Estimates, from a fitted model

# ML-estimated highest optical phonon frequency [cm⁻¹]; ML-estimated Young's modulus [GPa]; ML-estimated point of fusion [kelvins]; ML-estimated thermal conductivity λ [W/(m K)]
Rb2Ca(CO3)2 is 1407 58 1180 1.6
GdIO is 482 57 1767 2.7
DyTlCr3Ni3S14 is 439 85 1218 1.8
OBrN (Pmmn) is 1511 15.0 275 2.6
Ce0.46Sm0.54O1.85 is 547 206 2595 6.4
Bi3O4F is 620 67 1150 1.2
Al4Co2Si2SeS11 is 612 64 1338 1.9
Sm0.01Tb0.99AsO4 is 882 148 1953 9
Ba3GaNiS6 is 414 60 1499 0.9
Zr0.6Hf0.4SiO4 is 1027 277 2203 10
RhBr3 is 247 35.1 730 2.0
Gd6PtO12 is 663 173 2283 2.4
PtY2Ge3 is 248 127 1642 10
Cu0.27Fe2Co0.73O4 is 673 158 1604 6.4
Mn2MgTeO6 is 712 176 1704 3.7
Na2CdGeO4 is 751 63 1409 4.1
Sr2ZnSe3 is 219 64 1511 1.3
Ba2MnAlO5.04Cl0.96 is 796 101 1828 2.6
NaTmF4 is 442 83 1177 4.0
PrCrGe is 251 92 1594 3.2
Br0.04I0.96 is 200 12.7 375 0.62
Na6Cd16Si7 is 293 50 779 11
Y3Mg2P2H3O10 is 1973 139 1455 2.4
Sc4C2Cl5 is 688 64 1246 4.9
KNb(GeO3)3 is 988 90 1474 2.0
Sr3DyTi3N7 is 818 184 1987 2.7
Fe1.8Bi0.2O3 is 689 187 1612 5.7
NdCuAsO is 390 113 1721 3.3
Ti0.1Hf0.9C0.982 is 605 443 3833 31
SmCuC2 is 1259 172 1729 14
Na3Rb6SmSn3Br24 is 236 14.1 698 0.38
KTaGe3S9 is 481 34.9 1078 1.0